# Approximate values from a learned model for real and hypothetical materials (not first-principles results)

ML-r²SCAN+rVV10 with HSE06 band edges predicts that monolayer ZrS3 contacted by Zn(0001) (remark: this method failed a lab check) has an electron barrier of 0.09 eV.

ML-r2SCAN meta-GGA predicts that Mn2TaC2 [P-31m] (remark: without LO-TO splitting) has a highest zone-center phonon frequency of 723 cm-1.

ML-r²SCAN+U gives WFeCuO6 [P42nm] a hole mass of 1.67 m_e.

ML-r2SCAN meta-GGA predicts that v(O)^{×} in Sc2AlBiO6 [C2/c] (O-rich conditions) has a formation energy of 4.61 eV.